{"compound": "LaYMg17", "space_group": "R3m", "method": "ML-r²SCAN", "reflectance (550 nm) [%]": 75}
{"compound": "Co2AgSn4", "space_group": "R-3m", "method": "ML-r²SCAN", "reflectance (550 nm) [%]": 51}
{"compound": "WPt6Zn", "space_group": "P4/mmm", "method": "ML-r²SCAN", "reflectance (550 nm) [%]": 64}
{"compound": "Zr3Fe10Cu5Pd12W2", "space_group": "Pnma", "method": "ML-r²SCAN", "reflectance (550 nm) [%]": 58}
{"compound": "La6Zn2AgPt6Au3", "space_group": "R3m", "method": "ML-r²SCAN", "reflectance (550 nm) [%]": 45}
{"compound": "Ti2GaGePd10", "space_group": "R3m", "method": "ML-r²SCAN", "reflectance (550 nm) [%]": 61}
{"compound": "IrTiSn4", "space_group": "P4/mmm", "method": "ML-r²SCAN", "reflectance (550 nm) [%]": 54}
{"compound": "Pt2PdGa", "space_group": "P63/mmc", "method": "ML-r²SCAN", "reflectance (550 nm) [%]": 61}
{"compound": "Ti3Nb2Si3", "space_group": "P63/mcm", "method": "ML-r²SCAN", "reflectance (550 nm) [%]": 55}
{"compound": "Co4AuSi", "space_group": "Imma", "method": "ML-r²SCAN", "reflectance (550 nm) [%]": 57}
{"compound": "YRuPd2Al4", "space_group": "P-3m1", "method": "ML-r²SCAN", "reflectance (550 nm) [%]": 49}
{"compound": "Ta12Al3Si", "space_group": "Pmmm", "method": "ML-r²SCAN", "reflectance (550 nm) [%]": 56}